Surrogate-model predictions

Calculations on the first-neighbour pair formed by substitutional C on the P site and Ga at a site normally held by P in zinc-blende InP (F-43m) with ML-predicted HSE06 yield a binding energy (positive if they attract) (C_P(-1) + Ga_P(0) → C_P–Ga_P(-1)) of 0.36 eV. Calculations on Si on the Al sublattice paired with Cd substituting for Al at nearest-neighbour distance in wurtzite AlN (P63mc) with ML-estimated HSE06 yield a binding energy for Cd_Al(-1) + Si_Al(+1) → Cd_Al–Si_Al(0) of 0.68 eV.